A fitted model's guesses for materials that may not exist:

ML-r2SCAN+rVV10 predicts that La7Br12I (space group R-3) has a hole effective mass m<sub>h</sub>* of 1.88 m_e.

an ML model of a dielectric-dependent hybrid with spin–orbit coupling predicts that the AgTaO<sub>3</sub>/Sr<sub>x</sub>Pb<sub>1−x</sub>TiO<sub>3</sub> (x = 0.5) heterojunction, (001) orientation, at the in-plane lattice constant of Sr<sub>0.5</sub>Pb<sub>0.5</sub>TiO<sub>3</sub> (remark: this method failed a lab check) has a valence band offset ΔE<sub>v</sub> (positive if lower in Sr<sub>0.5</sub>Pb<sub>0.5</sub>TiO<sub>3</sub>) of -0.51 eV.

ML-r²SCAN predicts that a neutral V<sub>Ni</sub> center in MgNi<sub>2</sub> (space group P6<sub>3</sub>/mmc) (Ni-rich growth conditions) has a formation energy E<sub>f</sub> of 1.21 eV.

ML-r2SCAN with HSE06's shift predicts that a-Si<sub>0.73</sub>Mg<sub>0.21</sub>B<sub>0.06</sub>O<sub>x</sub> (remark: a learned potential made the glass; this method failed a lab check) has an estimated Tauc gap energy E<sub>T</sub> of 6.66 eV.

ML-HSE06 with spin–orbit coupling predicts that the Al<sub>x</sub>Ga<sub>1−x</sub>As (x = 0.0625)/Si<sub>1−x</sub>Ge<sub>x</sub> (x = 0.375) heterojunction, (001) orientation, at the in-plane lattice constant of Si<sub>0.75</sub>Ge<sub>0.25</sub> (remark: this method failed a lab check) has a conduction band offset ΔE<sub>c</sub> (positive if lower in Al<sub>0.0625</sub>Ga<sub>0.9375</sub>As) of -0.24 eV.

ML-r2SCAN+rVV10 predicts that a PtTe contact to 1L-ZrNCl has an unrelaxed work of separation W<sub>sep</sub> of 0.23 J/m^2.

ML-r2SCAN with HSE06 band edges gives V3Ir on 4H-SiC(0001) (remark: this method failed a lab check) a Schottky barrier height for electrons of 1.15 eV.

ML-r2SCAN+rVV10 gives CaAlC<sub>2</sub> (space group P2<sub>1</sub>/m) an estimated band gap of 0.00 eV.

ML-r2SCAN+rVV10 gives K(110) deposited on CaWO<sub>4</sub>(001) (remark: this method failed a lab check) an interfacial work of separation of 0.40 J/m^2.

ML-HSE predicts that the (001) face of Sr<sub>5</sub>In<sub>2</sub>P<sub>6</sub> (space group Pbam) (from the bulk band edges) has an ionization potential of 3.03 eV.

ML-r2SCAN+rVV10 gives Sr12Bi3Sb2AsI6 (space group P212121) a hole effective mass m<sub>h</sub>* of 1.53 m_e.

ML-r2SCAN+rVV10 with HSE06 band edges predicts that cubic Sr<sub>3</sub>SnO(100) on cubic GaP(110) (remark: this method failed a lab check) has a Schottky barrier height for electrons of 1.17 eV.

ML-HSE predicts that an In<sub>Cd</sub> center in CdGeAsP (space group Cc) (remark: further charges may be stable) has a charge-state transition level (−1/0) referenced to the VBM of 1.30 eV.

ML-r²SCAN gives Pd<sub>2</sub>ZnBe (space group P4/mmm) a shear modulus of 66 GPa.

ML-r2SCAN+rVV10 gives a-Zn<sub>0.67</sub>Ga<sub>0.2</sub>W<sub>0.13</sub>O<sub>x</sub> (remark: a learned potential made the glass) a mass density of 5.82 g cm⁻³.

ML-r²SCAN gives ScPa<sub>2</sub>Mn (space group I4/mmm) a shear modulus of 41.3 GPa.